Estimates for ideal, clean interfaces

At the estimated r2SCAN+rVV10 level, C2/m Hf2Te(001) deposited on Immm CsS(011) (remark: this method failed a lab check: work of separation) shows a work of interfacial separation of 0.41 J m⁻².
According to estimated r2SCAN+rVV10, Pca2_1 HfO2(100) deposited on Pcca BiGaO3(100) has a work of interfacial separation of 2.06 J m⁻².
At the estimated r2SCAN+rVV10 level, P4/mbm Hf3Si2(100) deposited on Pbcn Mo2C(111) shows a work of interfacial separation of 5.75 J m⁻².
At the estimated r2SCAN+rVV10 level, Pm-3m LiTl(100) deposited on Imma BaAg2(011) shows a work of interfacial separation of 0.98 J m⁻².
According to estimated r2SCAN+rVV10, Fm-3m Pb(110) deposited on I4/mmm Y2BiO2(103) has a work of interfacial separation of 0.73 J m⁻².
According to estimated r2SCAN+rVV10, I4_1/amd WB(001) deposited on Fm-3m Au(100) has a work of interfacial separation of 2.71 J m⁻².
According to estimated r2SCAN+rVV10, Fd-3m LuRh2(100) deposited on Fm-3m PbS(100) (remark: this method failed a lab check: work of separation) has a work of interfacial separation of 1.99 J m⁻².
At the estimated r2SCAN+rVV10 level, Im-3m V(111) deposited on Fd-3m C(111) (remark: this method failed a lab check: work of separation) shows a work of interfacial separation of 6.3 J m⁻².
According to estimated r2SCAN+rVV10, K(110) deposited on orthorhombic perovskite-type CaSnO3(001) (remark: this method failed a lab check: a work of adhesion's change between two substrates) has a work of separation (WoS) of 1.11 J m⁻².
According to estimated r2SCAN+rVV10, P6_3/mmc Ta3AlC2(0001) deposited on P-3m1 ZrTe2(0001) has a work of interfacial separation of 1.69 J m⁻².
At the estimated r2SCAN+rVV10 level, P4/mmm MnIr(110) on Fm-3m Tl2PtCl6(111) (remark: this method failed a lab check: work of separation) shows a work of interfacial separation of 1.41 J m⁻².
According to estimated r2SCAN+rVV10, Ca(001) deposited on Nb-terminated 211 MAX-type Nb2AlC(0001) (remark: this method has passed no lab check, and failed one on pairs that react) has a work of separation (WoS) of 2.23 J m⁻².
According to estimated r2SCAN+rVV10, Ta(110) deposited on scheelite-type BaWO4(001) (remark: this method failed a lab check: a work of adhesion's change between two substrates) has a work of separation (WoS) of 1.68 J m⁻².
According to estimated r2SCAN+rVV10, P6/mmm SrAg5(0001) deposited on Pm-3m SmRh(111) has a work of interfacial separation of 2.24 J m⁻².
At the estimated r2SCAN+rVV10 level, P6_3/mmc Mo2GaC(0001) deposited on Fm-3m TaC(100) shows a work of interfacial separation of 3.81 J m⁻².
At the estimated r2SCAN+rVV10 level, Fm-3m Ca(111) deposited on Pnma Cr3C(011) shows a work of interfacial separation of 2.35 J m⁻².